crystal  theory  remark  modulus of elasticity in tension [GPa]
Ge9Se53Sn9Te29 glass  ML-r²SCAN+rVV10  a learned potential made the glass  17
La2O3-ZrO2-SiO2-Al2O3 glass (26.8 mol% La2O3, 20.1 mol% SiO2 and 7.4 mol% Al2O3, balance ZrO2)  ML-r²SCAN+rVV10  a learned potential made the glass  98
amorphous Si73Zn27 oxide  ML-r²SCAN+rVV10  a learned potential made the glass  61
B8Co75P17 glass  ML-r2SCAN  a learned potential made the glass; the modulus is about 15% above a fully relaxed glass's  167
Co0.5Si0.1B0.4 glass  ML-r2SCAN  a learned potential made the glass; the modulus is about 15% above a fully relaxed glass's  220
Ge14Si8Te78 glass  ML-r²SCAN+rVV10  a learned potential made the glass  19
amorphous Ti70Hf16Mg14 oxynitride with 67% N  ML-r²SCAN+rVV10  a learned potential made the glass  160
SiO2-MgO-Al2O3-B2O3 glass (38.8 mol% MgO, 13.5 mol% Al2O3 and 4.1 mol% B2O3, balance SiO2)  ML-r²SCAN+rVV10  a learned potential made the glass  95